Estimated by a model fitted to DFT

Compound, Space group, Case, Method, Result
monoclinic Ga2O3, -, beryllium-for-gallium substitution neighboring the oxygen self-interstitial, estimated HSE06, "binding energy Eb (Be_Ga^{0} + O_i^{1+} ⇌ (Be_Ga–O_i)^{1+}, > 0 is attractive) 1.15 eV"
4H-SiC, -, vanadium-for-carbon substitution neighboring interstitial potassium, ML-estimated HSE06, "binding energy Eb (vanadium_C^{1-} + K_i^{1+} ⇌ (vanadium_C–K_i)^{0}, > 0 is attractive) 1.01 eV"
beta-Si3N4, -, carbon-for-nitrogen substitution neighboring interstitial manganese, ML-estimated HSE06, "binding energy Eb (C_N^{0} + Mn_i^{2+} ⇌ (C_N–Mn_i)^{2+}, > 0 is attractive) 1.83 eV"
m-HfO2, -, silicon-for-oxygen substitution neighboring interstitial fluorine, ML-estimated HSE06, "binding energy Eb (Si_O^{2-} + F_i^{1-} ⇌ (Si_O–F_i)^{3-}, > 0 is attractive) 0.22 eV"
wurtzite GaN, -, chlorine-for-nitrogen substitution neighboring interstitial lithium, ML-estimated HSE06, "binding energy Eb (neutral defects, > 0 is attractive) 0.22 eV"
ordered Hf0.5Zr0.5O2, Pc, "sodium-for-zirconium substitution neighboring interstitial fluorine, atomically ordered alloy", ML-predicted HSE06, "binding energy Eb (neutral defects, > 0 is attractive) 1.71 eV"
alpha-Al2O3, R-3c, "Ca on Al's site next to interstitial vanadium (V, which isn't a vacancy)", surrogate HSE06, "binding energy Eb (neutral defects, > 0 is attractive) 6.07 eV"
wurtzite AlN, -, manganese-for-aluminum substitution neighboring an oxygen-for-nitrogen substitution, ML-predicted HSE06, "binding energy Eb (Fermi energy at the valence band edge, > 0 is attractive) -1.17 eV"
tetragonal SrTiO3, I4/mcm, aluminum-for-strontium substitution neighboring an antimony-for-titanium substitution, ML-HSE06, "binding energy Eb (Fermi energy at mid-gap, > 0 is attractive) -0.01 eV"
2H-WS2, -, interstitial cobalt neighboring interstitial manganese, surrogate HSE06, "binding energy Eb (Co_i^{1+} + Mn_i^{1+} ⇌ (Co_i–Mn_i)^{2+}, > 0 is attractive) -0.14 eV"
wurtzite BeO, P63mc, Na on Be's site next to Si on Be's site, ML-HSE06, "binding energy Eb (Na_Be^{1-} + Si_Be^{2+} ⇌ (Na_Be–Si_Be)^{1+}, > 0 is attractive) 1.35 eV"
diamond (C), -, carbon vacancy neighboring interstitial potassium, estimated HSE06, "binding energy Eb (V_C^{1-} + K_i^{1+} ⇌ (V_C–K_i)^{0}, > 0 is attractive) 4.7 eV"
zinc-blende SiGe, F-43m, "Cr on Ge's site next to P on Si's site, an ordered alloy", estimated HSE06, "binding energy Eb (Cr_Ge^{0} + P_Si^{1+} ⇌ (Cr_Ge–P_Si)^{1+}, > 0 is attractive) 0.42 eV"
wurtzite ZnO, -, indium-for-zinc substitution neighboring a silicon-for-oxygen substitution, ML-estimated HSE06, "binding energy Eb (neutral defects, > 0 is attractive) 0.23 eV"
InGaZnO4, P2/m, "barium-for-indium substitution neighboring a silicon-for-gallium substitution, atomically ordered alloy", surrogate HSE06, "binding energy Eb (Ba_In^{0} + Si_Ga^{1+} ⇌ (Ba_In–Si_Ga)^{1+}, > 0 is attractive) 0.36 eV"
2H-MoS2, -, calcium-for-molybdenum substitution neighboring a molybdenum monovacancy, ML-predicted HSE06, "binding energy Eb (Ca_Mo^{0} + V_Mo^{0} ⇌ (Ca_Mo–V_Mo)^{0}, > 0 is attractive) 2.41 eV"
α-quartz SiO2, -, magnesium-for-silicon substitution neighboring a tellurium-for-oxygen substitution, estimated HSE06, "binding energy Eb (Mg_Si^{0} + Te_O^{0} ⇌ (Mg_Si–Te_O)^{0}, > 0 is attractive) 5.01 eV"
bixbyite In2O3, -, copper-for-indium substitution neighboring an indium monovacancy, ML-HSE06, "binding energy Eb (Fermi energy at the conduction band edge, > 0 is attractive) -0.83 eV"
α-quartz GeO2, P3_121, magnesium-for-germanium substitution neighboring a titanium-for-germanium substitution, ML-predicted HSE06, "binding energy Eb (neutral defects, > 0 is attractive) 0.7 eV"
Ge-I, -, substitutional nitrogen neighboring interstitial lithium, ML-predicted HSE06, "binding energy Eb (N_Ge^{1-} + Li_i^{1+} ⇌ (N_Ge–Li_i)^{0}, > 0 is attractive) 0.98 eV"
monoclinic ZrO2, P21/c, Si on Zr's site next to interstitial Mn, ML-HSE06, "binding energy Eb (Si_Zr^{0} + Mn_i^{1+} ⇌ (Si_Zr–Mn_i)^{1+}, > 0 is attractive) 1.28 eV"
rhombohedral perovskite LaAlO3, -, silver-for-aluminum substitution neighboring a chlorine-for-oxygen substitution, estimated HSE06, "binding energy Eb (Ag_Al^{0} + Cl_O^{1+} ⇌ (Ag_Al–Cl_O)^{1+}, > 0 is attractive) 0.73 eV"
hexagonal La2O3, P-3m1, Zr on La's site next to interstitial H, ML-estimated HSE06, "binding energy Eb (Zr_La^{1-} + H_i^{1-} ⇌ (Zr_La–H_i)^{2-}, > 0 is attractive) 0.03 eV"
zinc-blende ZnSe, F-43m, C on Zn's site next to W on Zn's site, ML-HSE06, "binding energy Eb (Fermi energy at mid-gap, > 0 is attractive) 0.39 eV"